Approximate values: calculated results with some random noise added.

With approximate r²SCAN, the unrelaxed Wad for a-ZrO2 covered by crystalline Os3Zn, with 4.5 interfacial O atoms per nm² (remark: a learned potential made the glass) is 1.97 J/m².
For Pd_i migration in bulk 2H-WSe2 (P63/mmc, #194, net charge 0), the (0 0 1) in-plane migration barrier at the approximate r²SCAN level of theory is about 0.77 eV.
If approximate r²SCAN+rVV10 with HSE06 band edges is used for hafnium oxide (001) [Pbca] covered by rhombohedral boron(01-12), the resulting conduction band offset ΔEc (positive if lower in HfO2) is about -0.22 eV.
The approximate HSE prediction for the (0 0 1) in-plane migration barrier of Si migration by the interstitial mechanism in Al2O3 (R-3c, corundum, charge 0) is 2.47 eV.
With exchange and correlation described by approximate r²SCAN, the segregation energy at the most favourable site for the Au(Be) alloy at 800 K is about -1.1 eV.
Result for the Zn–Zn complex (Zn_Al–Zn_Al) in α-Al2O3 (R-3c, #167), approximate HSE level, (+/0) CTL below the CBM: about 6.99 eV.
